Approximate values from a learned model for materials that may not exist (not calculations):

We ran ML-DFT (r2SCAN) on CaBa5N4 (P6_3/mmc) and found that its mean atomic volume is 25.8 Å^3/atom.
We ran ML-DFT (r2SCAN) on SrMgNi2Si (I-4m2) and found that its mean atomic volume is 17.8 Å^3/atom.